Machine-learning estimates, not calculations

Calculations on a cubic BN(110)/cubic ZnSe2(110) junction with surrogate r²SCAN+rVV10 yield a separation work of 0.5 J m-2.
Calculations on a hexagonal Sm(0001)/orthorhombic Ag3Sn(021) junction with surrogate r²SCAN+rVV10 yield a separation work of 2.31 J m-2.
With surrogate r²SCAN+rVV10, we obtain for the β-gallia-type Ga2O3(100)–Pt3Sn(111) interface (remark: this method failed a lab check: a work of adhesion's change between two substrates) an ideal work of separation (W_sep) of 0.7 J m-2.
Calculations on I4/mcm Nb5Si3(101) on P3121 GeO2(10-10) with surrogate r²SCAN+rVV10 (remark: this method failed a lab check: work of separation) yield a separation work of 3.32 J m-2.
Calculations on an orthorhombic Ni3B(011)/hcp Er(0001) junction with surrogate r²SCAN+rVV10 yield a separation work of 4.3 J m-2.
With surrogate r²SCAN+rVV10, we obtain for a trigonal Ti2O(01-11)/monoclinic TaAs2(20-1) junction a separation work of 3.13 J m-2.
Calculations on P-4m2 HgCdTe2(100) [zincblende (110)] on Fm-3m KI(100) with surrogate r²SCAN+rVV10 yield a separation work of 0.17 J m-2.
Calculations on a MoSi2-type OsAl2(001)/cubic SiC2N4(100) junction with surrogate r²SCAN+rVV10 yield a separation work of 1.65 J m-2.
Calculations on a Cu3Au-type HfIr3(100)/tetragonal Rb2HgO2(110) junction with surrogate r²SCAN+rVV10 (remark: this method failed a lab check: work of separation) yield a separation work of 2.22 J m-2.
With surrogate r²SCAN+rVV10, we obtain for a bcc Cr(111)/rhombohedral RbPrSe2(0001) junction (remark: this method failed a lab check: work of separation) a separation work of 0.45 J m-2.
With surrogate r²SCAN+rVV10, we obtain for an orthorhombic CaAg(111)/rhombohedral Ba2PCl(01-12) junction (remark: this method failed a lab check: work of separation) a separation work of 0.64 J m-2.
Calculations on a hexagonal LiPd(0001)/orthorhombic SrCaSi(001) junction with surrogate r²SCAN+rVV10 (remark: this method failed a lab check: work of separation) yield a separation work of 2.21 J m-2.
With surrogate r²SCAN+rVV10, we obtain for P63/mmc Ti2AlC(0001) on Im-3m V(100) a separation work of 3.92 J m-2.
Calculations on an orthorhombic NiGe(011)/hexagonal Ti(0001) junction with surrogate r²SCAN+rVV10 yield a separation work of 3.76 J m-2.
With surrogate r²SCAN+rVV10, we obtain for R-3m NaN3(11-20) on Pm-3m PbTiO3(100) a separation work of 0.83 J m-2.
With surrogate r²SCAN+rVV10, we obtain for a hexagonal Sr(0001)/antifluorite K2S(110) junction (remark: this method failed a lab check: work of separation) a separation work of 0.51 J m-2.
Calculations on R32 Ni3Se2(01-12) on P42/mnm RuO2(101) with surrogate r²SCAN+rVV10 yield a separation work of 1.03 J m-2.
With surrogate r²SCAN+rVV10, we obtain for a rhombohedral Ti5Al2C3(0001)/orthorhombic PtSi(100) junction a separation work of 4.37 J m-2.
Calculations on a cubic Fe4N(111)/tetragonal MnPd(110) junction with surrogate r²SCAN+rVV10 yield a separation work of 3.59 J m-2.
With surrogate r²SCAN+rVV10, we obtain for P42/mnm IrO2(100) on Pmmn Cu3Al(100) a separation work of 3.26 J m-2.
With surrogate r²SCAN+rVV10, we obtain for a face-centered cubic Au(100)/L12 VRh3(100) junction a separation work of 3.94 J m-2.
With surrogate r²SCAN+rVV10, we obtain for a β-Ta2N(0001)/tetragonal BiOF(001) junction (remark: this method failed a lab check: work of separation) a separation work of 1.93 J m-2.
With surrogate r²SCAN+rVV10, we obtain for a face-centered cubic Au(111)/monoclinic MgGeO3(110) junction (remark: this method failed a lab check: work of separation) a separation work of 0.65 J m-2.
With surrogate r²SCAN+rVV10, we obtain for a monoclinic CoGe(110)/MAX-phase Zr2InN(0001) junction a separation work of 4.36 J m-2.
With surrogate r²SCAN+rVV10, we obtain for a cubic YbHg(110)/L12 Ni3Si(100) junction a separation work of 3.27 J m-2.
With surrogate r²SCAN+rVV10, we obtain for an orthorhombic CuSbS2(001)/cubic BeSe(111)A junction a separation work of 0.63 J m-2.
Calculations on P63/mmc Ti(0001) on Fd-3m LaPt2(110) with surrogate r²SCAN+rVV10 yield a separation work of 4.01 J m-2.
Calculations on a CrB-type TaB(010)/CaF2-type NiSi2(110) junction with surrogate r²SCAN+rVV10 yield a separation work of 4.19 J m-2.
Calculations on a tetragonal PdHg(101)/orthorhombic BaCl2(001) junction with surrogate r²SCAN+rVV10 (remark: this method failed a lab check: work of separation) yield a separation work of 0.44 J m-2.
With surrogate r²SCAN+rVV10, we obtain for a tetragonal SrMoO4(112)/monoclinic Zn3Mo2O9(001) junction a separation work of 0.98 J m-2.
Calculations on a β-Li3Sb(100)/orthorhombic PbO(100) junction with surrogate r²SCAN+rVV10 yield a separation work of 0.47 J m-2.
Calculations on a rhombohedral RbLuO2(10-14)/SnSe(100) (Pnma) junction with surrogate r²SCAN+rVV10 yield a separation work of 0.52 J m-2.